These calculated values have been blurred a little, so none is exact

* 4H-carborundum, arsenic–nitrogen complex (As_Si–Nᵢ): approximate DFT-HSE06 (remark: N_i can rearrange into a lower defect) pairing energy for (As_Si–Nᵢ)⁺ from As_Si⁺ + Nᵢ⁰ (isolated defects minus complex) -0.31 eV
* GaN (gallium mononitride), indium–tin complex (In_Ga–Sn_Ga): approximate DFT-HSE06 pairing energy for neutral pair from neutral constituents (isolated defects minus complex) 0.38 eV
* monoclinic HfO2 (P21/c), Ca on Hf's site next to Sc on Hf's site: approximate DFT-HSE06 (remark: the host may rearrange around Ca_Hf–Sc_Hf(0); the host may rearrange around Ca_Hf(0)) pairing energy for neutral pair from neutral constituents (isolated defects minus complex) 0.78 eV
* HfZrO4 (Pc), Ta on Hf's site next to a vacancy of Zr, an ordered alloy: approximate DFT-HSE06 (remark: the host may rearrange around Ta_Hf–v_Zr(0); Ta_Hf–v_Zr can rearrange into a lower defect; v_Zr(0) can rearrange into a lower defect; the host may rearrange around v_Zr(0); v_Zr can rearrange into a lower defect) pairing energy for neutral pair from neutral constituents (isolated defects minus complex) 3.04 eV
* beta-Ga2O3 (C2/m), F on O's site next to Hf on Ga's site: approximate DFT-HSE06 pairing energy for Fermi level at the host's own trapped hole's level (isolated defects minus complex) -0.6 eV
* diamond cubic Si (Fd-3m), B on Si's site next to interstitial Cr: approximate DFT-HSE06 pairing energy for (B_Si–Crᵢ)⁺ from B_Si⁻ + Crᵢ⁺ + h⁺ (isolated defects minus complex) 1.3 eV
* bixbyite diindium trioxide (No. 206), nitrogen–tungsten complex (N_O–W_In): approximate DFT-HSE06 (remark: the host may rearrange around N_O–W_In(+5); N_O–W_In(+5) may not be converged) pairing energy for (N_O–W_In)⁵⁺ from N_O²⁺ + W_In³⁺ (isolated defects minus complex) -1.02 eV
* quartz (silicon(IV) oxide) (No. 154), magnesium–magnesium complex (Mg_Si–Mg_Si): approximate DFT-HSE06 (remark: Mg_Si–Mg_Si(-4) may not be converged; Mg_Si–Mg_Si can rearrange into a lower defect) pairing energy for (Mg_Si–Mg_Si)⁴⁻ from Mg_Si²⁻ + Mg_Si²⁻ (isolated defects minus complex) -2.8 eV
* monoclinic zirconium(IV) oxide (No. 14), tantalum–vacancy complex (Ta_Zr–Vac_O): approximate DFT-HSE06 pairing energy for neutral pair from neutral constituents (isolated defects minus complex) 0.45 eV
* theta-aluminum(III) oxide, gallium–vacancy complex (Ga_Al–Vac_Al): approximate DFT-HSE06 (remark: the host may rearrange around v_Al(+1)) pairing energy for (Ga_Al–Vac_Al)⁺ from Ga_Al⁰ + Vac_Al⁺ (isolated defects minus complex) 0.01 eV